Output of a DFT surrogate for known or invented materials (not first-principles results).

When HgPbGa in Cmc21 is calculated with ML-DFT (r2SCAN), the E is 23.1 GPa.

When hexagonal MnTiWO<sub>6</sub> in P6<sub>3</sub>mc, No. 186 is calculated with ML-hybrid DFT (HSE06), the net magnetic moment μ is 0.000 μ_B/atom.

We ran ML-r2SCAN+rVV10 on tetragonal Au<sub>4</sub>MgBi<sub>2</sub>Sb in I4/mmm, No. 139 and found that its ε″ (interband, 0.5 eV) is 101.

When Fe2P2Se in Cmc21 is calculated with ML-r2SCAN+rVV10, the cohesive energy per atom is 4.17 eV atom⁻¹.